# Surrogate-model predictions for known or invented materials (not calculations)

At the ML-r2SCAN meta-GGA level, Y4ZrRu5 (P4/mmm) shows an unscreened plasma frequency of 5.98 eV.
According to ML-r2SCAN meta-GGA, Ag2Ca4Pd (R-3m) (remark: without LO-TO splitting) has a maximum zone-center phonon frequency (no LO-TO splitting) of 187 cm^-1.
According to ML-r2SCAN with HSE06 band edges, Zr_i in Se5Y2Zr (Pnma) (remark: further charges may be stable) has a (−/0) defect level above the top of the valence band of 1.62 eV.
According to ML-r2SCAN meta-GGA, HgO3Si (P2_1/c) has a CBM effective mass of 0.53 m₀.
According to ML-DFT (PBEsol), Ir2La3 (R-3) has a bulk modulus K of 68 GPa.
According to ML-r2SCAN meta-GGA, Co12Ni3TiZr8 (R-3m) has a predicted band-gap energy of 0.00 eV.
According to ML-r2SCAN meta-GGA, crystalline NbTaN2 on a ZrO2 substrate (remark: a learned potential made the glass) has an unrelaxed work of adhesion of 2.14 J m⁻².
At the ML model of a dielectric-dependent hybrid with spin–orbit coupling level, the BaSnO3/Ca0.5Sr0.5HfO3 heterojunction, (001) orientation, at the in-plane lattice constant of BaHf0.75Ti0.25O3 (remark: this method failed a lab check) shows an electron barrier from BaSnO3 into Sr0.5Ca0.5HfO3 of 3.36 eV.
At the ML-r2SCAN meta-GGA level, the (010) surface plane of AlO5ScSi (Pbca) shows a surface energy γ of 1.24 J m⁻².
At the ML-r2SCAN+rVV10 with HSE06 band edges level, fcc Cu (100) on a trigonal La2O2Se (01-11) substrate (remark: this method failed a lab check) shows an electron barrier height of 1.21 eV.
According to ML-r2SCAN+U, MgMn2F6 (P42/mnm) (remark: without LO-TO splitting) has a maximum zone-center phonon frequency (no LO-TO splitting) of 517 cm^-1.
According to ML-r2SCAN meta-GGA, Ag2Ca8Rh3 (Cmmm) has an unscreened plasma frequency of 2.62 eV.